Machine-learning estimates for possibly hypothetical materials (not simulated directly)

amorphous Fe59Al18B23 was studied in ML-r2SCAN meta-GGA (remark: a learned potential made the glass), where its ρ equals 6.23 g/cm^3.
Within ML-HSE06 hybrid DFT, TmSc3Te6 (space group Pnma) (remark: 4f levels left out) is found to have an estimated band-gap energy of 0.95 eV.
Al5Li2B5Te16 (space group P-1) was studied in ML-r2SCAN meta-GGA, where its ε_elec from r2SCAN equals 7.08.
Within ML-r2SCAN meta-GGA, La3YS4 (space group Cmmm) is found to have a shear modulus G of 43.4 GPa.
The (331) surface of GeO2 (space group Fm-3m) (from the bulk band edges) was studied in ML-r2SCAN meta-GGA, where its VBM depth below vacuum equals 8.25 eV.
Within ML-r2SCAN meta-GGA, Fe3Zn6Al (space group P21/m) is found to have an ω_p of 3.72 eV.
Oxygen-site nitrogen in grossular (Al2Ca3Si3O12) was studied in ML-DD-RSH-CAM (remark: further charges may be stable), where its charge-state transition level (+/0) referenced to the VBM equals 3.09 eV.
MnK2Te2 (space group Immm) was studied in ML-r2SCAN meta-GGA, where its r2SCAN-BTE orientationally averaged lattice thermal conductivity at 300 K in the isotopically pure limit equals 1.18 W/(m·K).